{"compound": "La0.55Si0.25Al0.2Ox glass", "method": "ML-r²SCAN", "remark": "a learned potential made the glass", "estimated bandgap with tail states [eV]": 4.3}
{"compound": "Mg0.41Si0.32Al0.27Ox glass", "method": "ML-HSE06", "remark": "a learned potential made the glass", "estimated bandgap with tail states [eV]": 5.2}
{"compound": "Ga–Si–Sb–Se–S glass (23 at.% Ga, 25 at.% Si, 12 at.% Sb, 10 at.% Se and 30 at.% S)", "method": "ML-HSE06", "remark": "a learned potential made the glass", "estimated gap without tail states [eV]": 2.1}
{"compound": "amorphous Al50Sb43Sc7 oxide", "method": "ML-r²SCAN", "remark": "a learned potential made the glass", "estimated bandgap with tail states [eV]": 3.0}
{"compound": "amorphous Si59Al25Ta8Sc8 oxynitride with 6% N", "method": "ML-HSE06", "remark": "a learned potential made the glass", "estimated bandgap with tail states [eV]": 4.8}
{"compound": "amorphous Si97Ti3 oxynitride with 15% N", "method": "ML-HSE06", "remark": "a learned potential made the glass", "estimated bandgap with tail states [eV]": 3.9}
{"compound": "Si–Te–Se–S glass (10 at.% Si, 70 at.% Te, 11 at.% Se and 9 at.% S)", "method": "ML-HSE06", "remark": "a learned potential made the glass", "estimated gap without tail states [eV]": 1.4}
{"compound": "Ga–Ge–As–Se glass (6 at.% Ga, 37 at.% Ge, 46 at.% As and 11 at.% Se)", "method": "ML-r²SCAN+D3", "remark": "a learned potential made the glass", "estimated gap without tail states [eV]": 1.3}
{"compound": "Si-Ta-O-N glass (cation ratio Si:Ta = 89:11, N/(N+O) = 0.27)", "method": "ML-HSE06", "remark": "a learned potential made the glass", "estimated bandgap with tail states [eV]": 3.5}
{"compound": "amorphous Si57Ta30Pd13 oxynitride with 39% N", "method": "ML-r²SCAN", "remark": "a learned potential made the glass", "estimated bandgap with tail states [eV]": 2.2}
{"compound": "amorphous As29Si8Se63", "method": "ML-HSE06", "remark": "a learned potential made the glass", "estimated gap without tail states [eV]": 2.4}
{"compound": "Si-Ta-Al-O-N glass (cation ratio Si:Ta:Al = 65:27:8, N/(N+O) = 0.37)", "method": "ML-r²SCAN", "remark": "a learned potential made the glass", "estimated bandgap with tail states [eV]": 2.4}